Surrogate-model predictions

Within ML-estimated HSE06, interstitial Cr next to interstitial Cu in monoclinic ZrO2 (P21/c) is found to have a pairing energy for Cr(i)^+3 + Cu(i)^+2 ⇌ (Cr(i)-Cu(i))^+5 (isolated defects minus complex) of -0.81 eV.
A pair made of a N interstitial and a Hf interstitial in monoclinic hafnium oxide (P21/c) was studied in ML-estimated HSE06 (remark: shallow levels aren't counted), where its transition level (+5/+3) above Ev equals 1.24 eV.
Within surrogate HSE06, W migration by the interstitial mechanism in SiC (F-43m) (3C, charge +4) is found to have a migration barrier of 2.86 eV.
A pair made of P replacing Al and Ca replacing Al in alpha-alumina (R-3c) was studied in ML-estimated HSE06 (remark: shallow levels aren't counted), where its transition level (−3/−5) above Ev equals 7.72 eV.